# Learned estimates of DFT results for known or invented materials (not calculations)

NaSrBiSe3 in C2/m by ML-r2SCAN meta-GGA -> F_vib(298 K) -53 meV/atom
orthorhombic KLaMgP2 in Cmc21, No. 36 by ML-r2SCAN+rVV10 -> F_vib(298 K) -16 meV/atom
hexagonal titanium(III) chloride in P63/mcm, No. 193 by ML-r2SCAN+U+rVV10 -> F_vib(298 K) -15 meV/atom
cubic HfTiSi2W4 in Fm-3m, No. 225 by ML-r2SCAN meta-GGA -> F_vib(298 K) -9 meV/atom